{"compound": "As1 Ba4 Bi1 O1", "space_group": "#107", "method": "ML-r2SCAN+rVV10", "V/N [Å³ per atom]": 34.9}
{"compound": "rock salt-type vanadium nitride (110) with a cadmium(0001) overlayer", "method": "ML-r2SCAN+rVV10", "remark": "this method failed a lab check", "contact angle θ [degrees]": 0}